Learned estimates of DFT results for known or invented materials (not simulated directly).

According to ML-r²SCAN, MnSnCo$_{14}$ (Cmmm) has a √⟨v_F²⟩ of 4.3 ×10⁵ m/s.
According to ML-r²SCAN+rVV10, orthorhombic Mo$_{2}$C(111) grown on orthorhombic CsS(101), fit 2 has an interface dipole of 2.2 eV.
At the ML-r²SCAN level, Ru$_{2}$Pd$_{3}$In$_{4}$ (Pnma) shows a DOS at the Fermi level of 0.36 per eV per atom.
According to ML-r²SCAN, Ca$_{2}$IrAl$_{3}$As$_{4}$ (P$\bar{4}$m2) has an imaginary part of the dielectric constant due to interband transitions at 5 eV of 11.
According to ML-r²SCAN, Bi2HgS4 (Fd-3m) has a cohesive energy (E$_{coh}$) of 2.7 eV/atom.
At the ML-r²SCAN level, CaRuRh (Imma) shows a minimum Drude plasma frequency over polarization directions of 4.0 eV.
At the ML-r²SCAN level, YbSc$_{4}$B$_{4}$ (P4$_{2}$/nmc) shows a light transmittance τ$_{v}$ of a 10 nm layer of 34 %.
According to ML-r²SCAN, V$_{6}$Nb$_{3}$Pd (P2$_{1}$/m) has a ρλ product along the best axis of 13 ×10⁻¹⁶ Ω m².